{"formula": "Li2SrCeI8", "sg": "P2/m", "xc": "ML-DFT-HSE06", "predicted direct gap Eg^dir [eV]": 1.40}
{"formula": "CsBeVS3", "sg": "P63/mmc", "xc": "ML-r²SCAN+rVV10", "predicted direct gap Eg^dir [eV]": 0.50}
{"formula": "Ba2CrTaO6", "sg": "Fm-3m", "xc": "ML-r²SCAN+U", "predicted direct gap Eg^dir [eV]": 2.80}
{"formula": "Dy2ZnSe4", "sg": "Fd-3m", "xc": "ML-DFT-HSE06", "remark": "4f levels left out", "predicted direct gap Eg^dir [eV]": 0.99}
{"formula": "BaGa2Si2O8", "sg": "P21/c", "xc": "ML-DFT-HSE06", "predicted direct gap Eg^dir [eV]": 6.06}
{"formula": "HfCoMnF7", "sg": "P21/c", "xc": "ML-DFT-HSE06", "predicted direct gap Eg^dir [eV]": 5.06}
{"formula": "RbErMnSe3", "sg": "Cmcm", "xc": "ML-r²SCAN+rVV10", "remark": "4f levels left out", "predicted direct gap Eg^dir [eV]": 2.19}
{"formula": "RbCrUO6(NO3)", "sg": "P21/c", "xc": "ML-DFT-HSE06", "predicted direct gap Eg^dir [eV]": 3.92}